According to ML-r2SCAN, the Ni_Pd–Pd_Ni double antisite in Ni2Pd3 (P4/mmm) (charge: 0) has an energy cost of swapping two nearby atoms of 0.12 eV.

According to ML-r²SCAN+rVV10, InGaAs2(112) (P-4m2) [zincblende (110)] on InBO3(10-11) (R-3c), lattice match 2 (remark: this method failed a lab check) has an ideal work of separation (W_sep) of 0.87 J/m².

According to an ML model of a dielectric-dependent hybrid with spin–orbit coupling, a CaxPb1−xGeO3 (x = 0.5)/CaHfO3 heterostructure, strained to KTaO3 (001) (remark: this method failed a lab check) has a CBO (CaHfO3 − Ca0.5Pb0.5GeO3) of 3.90 eV.

At the ML-r2SCAN level, Cr2Na3P3S12 (P2_1/c) shows an electron effective mass of 15.0 mₑ.

According to ML-r²SCAN+rVV10, Fe3Si(111) (Fm-3m) on TiS2(0001) (P-3m1) (remark: this method failed a lab check) has an ideal work of separation (W_sep) of 2.32 J/m².

According to ML-r2SCAN, the (001) surface of B14Se5 (Cm) has an ionisation energy of 5.53 eV.

At the ML-r²SCAN+rVV10 level, Ba3Se2Te (Immm) shows a formation enthalpy of -2.29 eV/atom.

According to ML-HSEsol, In2Se5 (C2/m) has a predicted E_gap of 1.51 eV.

According to ML-r²SCAN+rVV10 with HSE06 band edges, monolayer GaS on Pb(110) (remark: this method failed a lab check) has an n-type SBH of 0.42 eV.

At the ML model of a learned potential level, melt-quenched amorphous Te-Ga-Ge (18 at.% Ga and 12 at.% Ge, balance Te) shows a density ρ of 5.30 g/cm³.

At the ML-r²SCAN+rVV10 with HSE06 band edges level, BaTe3(001) (P-42_1m) covered by SrMg(100) (Pm-3m), lattice match 3 (remark: this method failed a lab check) shows an n-type SBH of 0.22 eV.

According to ML-r²SCAN+rVV10, InF3(01-12) (R-3c) on W(110) (Im-3m) (remark: this method failed a lab check) has an ideal work of separation (W_sep) of 1.90 J/m².

According to ML-r²SCAN+rVV10, Ag2In2S5Zn (I-42d) has a modulus of rigidity of 16.9 GPa.

According to ML-r²SCAN+rVV10, amorphous Se52In20S28 (remark: a learned potential made the glass) has a Young's modulus E of 22.1 GPa.

At the ML-r2SCAN level, AsGaHRb (P3m1) shows an electron effective mass of 0.124 mₑ.

According to ML-r2SCAN, the (110) face of In8Rh (I4/mmm) has a work function Φ of 3.99 eV.

According to ML-HSE06, AgVTi2S8 (Pmm2) has a predicted E_gap of 0.19 eV.

At the ML-r2SCAN level, Ti2Ge2PdRuRhAu (P4/mmm) shows a plasma frequency of 3.31 eV.

At the ML-HSE06 level, O5PaV (Pbcm) shows a predicted E_gap of 3.46 eV.

At the ML model of the study of a defect (r²SCAN+rVV10, against HSE06's band edges) level, Ti on Se's site in NbSe2Cl2 (P-1) (remark: further charges may be stable) shows a defect formation energy for a midgap Fermi level, minimized over the allowed atomic chemical potentials of 3.33 eV.

According to ML-r²SCAN+rVV10 with HSE06 band edges, HfO2(001) (P4_2/nmc) covered by PdCu3(100) (Pm-3m) (remark: this method failed a lab check) has an n-type SBH of 1.83 eV.

According to ML-r²SCAN+rVV10, melt-quenched amorphous Ge-Te-Ga (33 at.% Te and 28 at.% Ga, balance Ge) (remark: a learned potential made the glass) has a density ρ of 5.38 g/cm³.

According to ML-r2SCAN, neutral V_Ge in Fe2Ge2Tb (I4/mmm) (Ge-rich) has a defect formation energy of 2.58 eV.

According to ML-r2SCAN, Ac2Na3O6Sc (P2_1/c) has a high-frequency relative permittivity of 3.64.

According to ML-HSE06, I5Li3Tl2 (C2/m) has a predicted E_gap of 3.55 eV.

At the ML-r²SCAN+rVV10 with HSE06 band edges level, SrSiO3(10-1) (C2/c) covered by AuSn4(001) (Ccce) (remark: this method failed a lab check) shows an n-type SBH of 2.08 eV.

According to an ML model of a dielectric-dependent hybrid with spin–orbit coupling, a BaZrxTi1−xO3 (x = 0.75)/PbSnO3 heterostructure, strained to KTaO3 (001) (remark: this method failed a lab check) has a CBO (PbSnO3 − BaZr0.75Ti0.25O3) of -0.55 eV.

According to ML-r2SCAN, Al3B3ScSi3 (P-31m) has a formation enthalpy of -0.14 eV/atom.

At the ML-HSE06 level, Ga2Gd2O19V4Zn2 (C2/c) shows a high-frequency relative permittivity of 3.93.

According to ML-HSE06, Cu4Lu3Si4 (Immm) has a predicted E_gap of 0.00 eV.

At the ML-r²SCAN+U level, AcF3 (Fd-3m) (remark: without LO-TO splitting) shows a highest optical phonon frequency at Γ of 373 1/cm.

At the ML-r²SCAN+rVV10 level, a neutral Te vacancy in ZnMo2Te4 (P-3m1) (Te-rich) shows a defect formation energy of 2.80 eV.